The numbers that follow are not calculations or measurements: all are machine-learned estimates of what the specified method would give. Some random noise has been added.

The value we adopt for the surrogate r2SCAN meta-GGA dopant segregation energy (positive if the dopant prefers the semiconductor interior to every interface site) of substitutional Se at the buried interface of NbNi3-covered Si(111) (remark: an idealized interface) is -1.6 eV.
Using surrogate HSE06 hybrid DFT, we find that the binding energy of the complex (neutral defects, isolated defects minus complex) for interstitial Ag next to interstitial S in h-BN (P63/mmc) is 3.99 eV.
Evaluating the relaxed adhesion energy (work per area to split the interface, minimized over which surface keeps the impurity) for the Pd(111)-on-spinel-structured MgAl2O4(001) interface carrying C at 13.1 atoms per nm² (remark: not checked against measurements) with surrogate r2SCAN meta-GGA gives about 0.2 J m-2.
With the surrogate HSE06 hybrid DFT functional, the binding energy of the complex (neutral pair from neutral constituents, energy released on pairing) for H_O–Cᵢ in α-SnO works out to 1.9 eV.
This section concerns NiAl(110) bonded to α-MoB-structured WB(112) with a sheet density of 9.5e14 Cl atoms per cm² in between (remark: not checked against measurements), whose work of adhesion (energy per area to part the interface into relaxed surfaces, leaving the impurity where the energy is lower) in surrogate r2SCAN meta-GGA is 0.4 J m-2.
When the (O_N + Ca_Si) complex in beta-trisilicon tetranitride is treated with surrogate HSE06 hybrid DFT, the binding energy (positive if they attract) (between neutral defects) is 5.72 eV.
According to surrogate HSE06 hybrid DFT, the incremental binding energy (separate cluster and interstitial minus the combined complex, all neutral) for the defect in diamond-cubic Ge (Fd-3m) made by adding an interstitial F atom to the vacancy-centred AlV cluster equals 2.1 eV.
Surrogate r2SCAN meta-GGA predicts the interfacial dopant segregation energy for substitutional Ge at the interface between Y5Ge3 (Mn5Si3 type) and Si(001) (remark: an idealized interface) to be -0.29 eV.
For a H–Cr defect pair (H_Se–Cr_W) in 2H-WSe₂, we find the surrogate HSE06 hybrid DFT binding energy (positive if they attract) (between neutral defects) to be 0.7 eV.
In surrogate r²SCAN+rVV10, the separation energy per unit area (after relaxation, impurity kept on the side that minimizes the energy) associated with an interface holding F at a dose of 1.1e15 cm^-2 between Pd(111) and HfO2(101) (tetragonal zirconia type) (remark: this method failed a lab check: a work of adhesion's change between two substrates) is 2.0 J m-2.
What does surrogate HSE06 hybrid DFT give for the binding energy of the complex (isolated defects minus complex) for neutral defects of the Cr–Te complex (CrAl–TeO) in theta-alumina? 1.4 eV.
System: Br incorporated on the O sublattice paired with a vacancy on the O sublattice (Br_O–V_O) in anatase (titanium(IV) oxide); functional: surrogate HSE06 hybrid DFT; pair binding energy (positive means attraction) for neutral defects: 0.5 eV.
In surrogate r2SCAN meta-GGA, the interfacial segregation energy associated with one Sb atom in place of a host Si atom at an interface site in the La5Si3 (relaxed from COD 1531377)/SiGe(001) stack (remark: an idealized interface) is about -1.67 eV.
Turning to the RuAl(110)/orthorhombic perovskite-structured YAlO3(100) boundary decorated with 6.6e14 N atoms per square centimetre (remark: not checked against measurements), the surrogate r2SCAN meta-GGA work of separation amounts to about 1.1 J m-2.
